Rough figures, taken from calculations and perturbed at random

approximate HSE06 predicts that Mg on Hf's site in HfO2 (space group Pca21) (remark: the host may rearrange around Mg_Hf(+1); the host may rearrange around Mg_Hf(0)) has a transition level above valence band (+1/0) of 0.93 eV.
approximate HSE06 gives a fluorine–nitrogen defect pair (F_O–N_O) in α-alumina (space group R-3c) a transition level above valence band (+1/0) of 2.24 eV.
approximate HSE06 gives a vacancy of Ge next to a vacancy of O in α-quartz GeO2 (space group P3121) (remark: the host may rearrange around v_Ge–v_O(0); v_Ge–v_O(0) may not be converged; v_Ge–v_O can rearrange into a lower defect) a transition level above valence band (+1/0) of 2.14 eV.
approximate r2SCAN gives interstitial molybdenum diffusion in lanthanum aluminate (space group R-3c) (rhombohedral, doubly positive, unpaired electrons: 4) (remark: If the spin changes on the way, to 2 unpaired electrons, the barrier in r2SCAN could be as low as 0.89 eV; If the spin changes on the way, to 2 unpaired electrons, the barrier in HSE06 could be as low as 0.89 eV; If the spin changes on the way, to 0 unpaired electrons, the barrier in r2SCAN in the smaller cell could be as low as 1.03 eV; In r2SCAN, in the smaller cell, this record's own spin lies at only 1.24 eV at the highest saddle of the path with 0 unpaired electrons) a migration barrier (in all three dimensions) of 2.05 eV.
approximate r2SCAN predicts that interstitial gold diffusion in HZO (space group Pc) (ordered ferroelectric, triply positive) (remark: r2SCAN's barrier changed by +0.33 eV from the smaller supercell to the larger, so it may not be converged in the cell's size) has a migration barrier (along [1 0 0]) of 1.73 eV.
approximate HSE06 predicts that a beryllium–vacancy defect pair (Be_Al–V_Al) in aluminum nitride (remark: Be_Al–v_Al(+2) can rearrange into a lower defect; the host may rearrange around Be_Al–v_Al(+2); Be_Al–v_Al can rearrange into a lower defect; v_Al can rearrange into a lower defect) has a binding energy (positive if they attract) (Be_Al(0) + v_Al(+1) + h⁺ → Be_Al–v_Al(+2)) of 2.25 eV.
approximate r2SCAN predicts that vacancy-assisted diffusion of substitutional copper on magnesium sites in magnesium oxide (doubly negative, unpaired electrons: 1) (remark: The lowest form has the vacancy as far from the guest as the definition allows, so they may repel, and be kept together only by the definition) has a migration barrier (in all three dimensions) of 2.31 eV.
approximate HSE06 predicts that Ca on Ga's site next to S on N's site in wurtzite GaN (space group P63mc) has a binding energy (positive if they attract) (Ca_Ga(-1) + S_N(+1) → Ca_Ga–S_N(0)) of 0.3 eV.
approximate HSE06 gives interstitial tungsten diffusion in silicon carbide (space group P6_3mc) (4H, net charge 0) a migration barrier (within the (0 0 1) plane) of 3.19 eV.
approximate HSE06 gives a zinc–vacancy defect pair (Zn_In–V_In) in bixbyite indium oxide (remark: the host may rearrange around Zn_In–v_In(+2); the host may rearrange around Zn_In(+1); v_In(+2) can rearrange into a lower defect; the host may rearrange around v_In(+2)) a binding energy (positive if they attract) (Fermi level at the host's own trapped hole's level) of 1.07 eV.
approximate HSE06 gives an indium–sulfur defect pair (In_Ga–S_O) in monoclinic gallium oxide a binding energy (positive if they attract) (between neutral defects) of 0.07 eV.
approximate HSE06 gives a vacancy–vacancy defect pair (V_S–V_S) in cubic zinc sulfide a binding energy (positive if they attract) (v_S(0) + v_S(0) → v_S–v_S(0)) of -0.01 eV.
approximate HSE06 predicts that Al on Zn's site next to Ga on Zn's site in wurtzite ZnO (space group P63mc) has a binding energy (positive if they attract) (Al_Zn(+1) + Ga_Zn(+1) → Al_Zn–Ga_Zn(+2)) of -0.28 eV.
approximate HSE06 gives C on N's site next to Ge on Si's site in beta-Si3N4 (space group P63/m) a transition level above valence band (0/-1) of 1.96 eV.
approximate HSE06 gives a boron–hydrogen defect pair (B_N–H_i) in h-boron nitride (remark: B_N–H_i(-3) may not be converged; at or just beyond a band edge in HSE06) a transition level above valence band (-1/-3) of 5.85 eV.
approximate HSE06 gives a bismuth–vacancy defect pair (Bi_Si–V_Si) in silicon a transition level above valence band (0/-1) of 0.93 eV.
approximate HSE06 predicts that a titanium–vacancy defect pair (Ti_Zr–V_Zr) in monoclinic zirconia (remark: some electrons of Ti_Zr–v_Zr(-5) may be the host's own; Ti_Zr–v_Zr(-5) may not be converged; Ti_Zr–v_Zr can rearrange into a lower defect) has a transition level below conduction band (-4/-5) of 0.27 eV.
approximate HSE06 predicts that a tin–vacancy defect pair (Sn_In–V_In) in indium phosphide (remark: Sn_In–v_In(+1) can rearrange into a lower defect; Sn_In–v_In(0) can rearrange into a lower defect; Sn_In–v_In can rearrange into a lower defect) has a transition level above valence band (+1/0) of 0.33 eV.
approximate HSE06 predicts that a boron–germanium defect pair (B_Si–Ge_Si) in alpha-quartz silica (remark: the host may rearrange around B_Si–Ge_Si(-3); some electrons of B_Si–Ge_Si(-3) may be the host's own; B_Si–Ge_Si(-3) may not be converged) has a binding energy (positive if they attract) (B_Si(-1) + Ge_Si(-1) + e⁻ → B_Si–Ge_Si(-3)) of 0.85 eV.
approximate r2SCAN gives interstitial tantalum diffusion in zinc selenide (doubly positive, unpaired electrons: 3) (remark: If the spin changes on the way, to 1 unpaired electrons, the barrier in r2SCAN could be as low as 1.30 eV) a migration barrier (in all three dimensions) of 1.62 eV.
approximate HSE06 predicts that a lanthanum–lanthanum defect pair (La_Ca–La_Ca) in calcium fluoride (space group Fm-3m) has a binding energy (positive if they attract) (La_Ca(+1) + La_Ca(+1) → La_Ca–La_Ca(+2)) of -0.42 eV.
approximate HSE06 gives a niobium–vacancy defect pair (Nb_Sn–V_Sn) in rutile tin dioxide (space group P4_2/mnm) (remark: Nb_Sn–v_Sn can rearrange into a lower defect; v_Sn(-4) may not be converged; v_Sn can rearrange into a lower defect) a binding energy (positive if they attract) (Fermi level at the conduction band's bottom) of 3.11 eV.
approximate HSE06 gives a fluorine–silicon defect pair (F_O–Si_Hf) in hafnon (hafnium silicate) a transition level above valence band (+1/0) of 5.17 eV.